Estimated by a model fitted to DFT

1. Pm-3n Mo3Ga(100) on I4/mmm In(101): ML-estimated r²SCAN+rVV10 work of separation W_sep 2.69 J/m2
2. Cmcm Nb2B3(010) on P63/mmc Mg(0001): ML-estimated r²SCAN+rVV10 work of separation W_sep 2.67 J/m2
3. cubic Ir (111)/cubic HfC (100): ML-estimated r²SCAN+rVV10 work of separation W_sep 3.62 J/m2
4. B2 NdZn (110)/rhombohedral Sb2TeSe2 (0001): ML-estimated r²SCAN+rVV10 (remark: this method failed a lab check: work of separation) work of separation W_sep 1.57 J/m2
5. rhombohedral As (0001)/cubic La (111): ML-estimated r²SCAN+rVV10 work of separation W_sep 1.72 J/m2
6. Cmcm BaPd(010) on P-62m Pd2Si(10-10): ML-estimated r²SCAN+rVV10 work of separation W_sep 1.79 J/m2
7. tetragonal Cu2WS4 (001)/rhombohedral NaN3 (01-12): ML-estimated r²SCAN+rVV10 work of separation W_sep 0.25 J/m2
8. Li (110) on HfSi2 (101) (C49 structure): ML-estimated r²SCAN+rVV10 (remark: this method has passed no lab check, and failed one on pairs that react) work of separation W_sep 1.99 J/m2
9. rhombohedral Ni3S2 (21-31)/orthorhombic CuSe2 (010): ML-estimated r²SCAN+rVV10 work of separation W_sep 0.47 J/m2
10. tetragonal Mo3B2 (100)/orthorhombic Sr2In2O5 (100): ML-estimated r²SCAN+rVV10 (remark: this method failed a lab check: work of separation) work of separation W_sep 4.23 J/m2
11. P63/mmc Ti2AlN(0001) on Pnnm InS(010): ML-estimated r²SCAN+rVV10 (remark: this method failed a lab check: work of separation) work of separation W_sep 3.89 J/m2
12. Ca(001) on YOF(0001) (rhombohedral oxyfluoride structure): ML-estimated r²SCAN+rVV10 (remark: this method failed a lab check: a work of adhesion's change between two substrates) work of separation W_sep 0.63 J/m2
13. MgCu2-type ZrW2 (100)/orthorhombic GeS (001): ML-estimated r²SCAN+rVV10 (remark: this method failed a lab check: work of separation) work of separation W_sep 3.15 J/m2
14. face-centered cubic Pd (110)/tetragonal Ca2ZnN2 (001): ML-estimated r²SCAN+rVV10 (remark: this method failed a lab check: work of separation) work of separation W_sep 1.79 J/m2
15. P4/mmm Sr2Nb5O9(001) on P-6m2 WC(10-10): ML-estimated r²SCAN+rVV10 work of separation W_sep 3.09 J/m2
16. trigonal Ag2F (10-10)/α-Ga (111): ML-estimated r²SCAN+rVV10 work of separation W_sep 1.71 J/m2
17. orthorhombic P2O5 (100)/orthorhombic SnWO4 (010): ML-estimated r²SCAN+rVV10 work of separation W_sep 0.21 J/m2
18. Zn (0001) on Mo-terminated MoB2 (0001) (rhombohedral MoB2 structure): ML-estimated r²SCAN+rVV10 (remark: this method has passed no lab check, and failed one on pairs that react) work of separation W_sep 3.31 J/m2
19. orthorhombic Ru5Si3 (010)/orthorhombic TlF (001): ML-estimated r²SCAN+rVV10 (remark: this method failed a lab check: work of separation) work of separation W_sep 1.01 J/m2
20. cubic NiMnSb (111)/cubic ScPt3 (111): ML-estimated r²SCAN+rVV10 work of separation W_sep 3.44 J/m2
21. tetragonal Zr3Te (100)/cubic GaP (110): ML-estimated r²SCAN+rVV10 (remark: this method failed a lab check: work of separation) work of separation W_sep 2.33 J/m2
22. monoclinic HfSe3 (101)/monoclinic As2Te3 (001): ML-estimated r²SCAN+rVV10 work of separation W_sep 0.33 J/m2
23. cubic ThN (110)/orthorhombic Al4CO4 (110): ML-estimated r²SCAN+rVV10 (remark: this method failed a lab check: work of separation) work of separation W_sep 1.45 J/m2
24. RuAl (110) on IrO2 (101) (rutile structure): ML-estimated r²SCAN+rVV10 (remark: this method has passed no lab check, and failed one on pairs that react) work of separation W_sep 3.66 J/m2
25. Pm-3m CsPbF3(100) on Pnnm OsSb2(101): ML-estimated r²SCAN+rVV10 work of separation W_sep 0.75 J/m2
26. tetragonal ZnSnP2 (110)/tetragonal MgSiAs2 (110): ML-estimated r²SCAN+rVV10 work of separation W_sep 1.02 J/m2
27. tetragonal Cu2HgSiTe4 (001)/cubic HfPdSn (100): ML-estimated r²SCAN+rVV10 work of separation W_sep 1.85 J/m2
28. α-Ti2Se (100)/trigonal Ti2O (0001): ML-estimated r²SCAN+rVV10 work of separation W_sep 3.57 J/m2
29. orthorhombic TiSi (110)/tetragonal Ba4Sb2O (001): ML-estimated r²SCAN+rVV10 (remark: this method failed a lab check: work of separation) work of separation W_sep 0.97 J/m2
30. tetragonal ZnSnP2 (101)/tetragonal AgInS2 (101): ML-estimated r²SCAN+rVV10 work of separation W_sep 1.01 J/m2
31. P63/mmc CaIn2P2(0001) on Pbcn MgTe2O5(010): ML-estimated r²SCAN+rVV10 work of separation W_sep 0.94 J/m2
32. Cu3Au-type HfIr3 (111)/tetragonal NbPd3 (112): ML-estimated r²SCAN+rVV10 work of separation W_sep 5.3 J/m2